Note: every value here is a machine-learned estimate of the named method's result; none was calculated or measured. Some random noise has been added.

For the Mo_i defect attached to a dopant-vacancy complex of composition P3V in Ge, the incremental binding energy (separate cluster and interstitial minus the combined complex, all neutral) at the ML-predicted hybrid DFT (HSE06) level of theory is about 3.67 eV.
For the total binding energy (fully separated minus clustered, neutral charge states throughout) for a monovacancy with two S and one Se substituted in its first shell in diamond cubic Si (Fd-3m), the ML-predicted hybrid DFT (HSE06) value is 7.88 eV.
If ML-predicted hybrid DFT (HSE06) is used for interstitial Hf next to interstitial W in cubic Y2O3 (Ia-3), the resulting complex binding energy (positive if bound) for neutral pair from neutral constituents is 0.84 eV.
The ML-predicted hybrid DFT (HSE06) value of the pair binding energy for neutral defects (> 0 is attractive) for a pair made of the iron interstitial and the lithium interstitial in diamond cubic silicon is 1.0 eV.
With exchange and correlation described by ML-predicted hybrid DFT (HSE06), the pair binding energy (energy cost of separating the pair) for neutral defects for P on In's site next to interstitial Cr in bixbyite In2O3 (Ia-3) is 1.52 eV.
Next is As at the Si position adjacent to Li at the Si position in zinc blende GeSi (alloy in an ordered configuration), where ML-predicted hybrid DFT (HSE06) puts the Eb for neutral defects (positive = bound) at about 1.4 eV.
With the ML-predicted r2SCAN+rVV10 functional, the work of adhesion (energy per area to part the interface into relaxed surfaces, leaving the impurity where the energy is lower) for the Sn (100)/W2C (111) junction incorporating C at an areal density of 5.1 nm^-2 (remark: this method has passed no lab check, and failed one on pairs that react) works out to 1.6 J m⁻².
The value we adopt for the ML-predicted hybrid DFT (HSE06) association energy (positive if bound) for neutral pair from neutral constituents of Ta on Zn's site next to interstitial S in zinc-blende ZnS (F-43m) is 3.7 eV.
System: the Te_Si substitutional defect at the plane of contact between Sb (arsenic type) and Si (001) (remark: an idealized interface); functional: ML-predicted DFT (r2SCAN); segregation energy: -1.02 eV.
With ML-predicted hybrid DFT (HSE06), the incremental binding energy (separate cluster and interstitial minus the combined complex, all neutral) for diamond-cubic Ge (Fd-3m) containing one Co atom in an interstitial position attached to a vacant site bordered by three Al in substitutional positions is about 2.4 eV.
What does ML-predicted r2SCAN+rVV10 give for the work of separation (relaxed separated slabs minus the joined interface, per unit area, with the impurity on its preferred side) of Sn (100) on MoB (110) with 8.1 atoms of S per square nanometre where the two meet (remark: this method has passed no lab check, and failed one on pairs that react)? 0.6 J m⁻².
In this work, the minimum segregation energy (interface minus semiconductor interior, at the most favourable site) for the Ni interstitial at the boundary between Si (110) and a film of Mo2C (remark: an idealized interface) at the ML-predicted DFT (r2SCAN) level is -2.0 eV.
